Formula & Method & Remark & Work of separation (WoS) [J/m^2] \\
\hline
Fm-3m AgCl(100) on P6322 BaAl2O4(0001) & ML-r2SCAN+rVV10 & this method failed a lab check & 1.09 \\
I23 Bi12SiO20(110) on Fm-3m KBr(110) & ML-r2SCAN+rVV10 & this method failed a lab check & 0.41 \\
tetragonal VNi3 (112) grown on orthorhombic Ca2GeO4 (010) & ML-r2SCAN+rVV10 & this method failed a lab check & 1.52 \\
Fm-3m LaS(100) on Pm-3m TiRu(100) & ML-r2SCAN+rVV10 & this method failed a lab check & 2.49 \\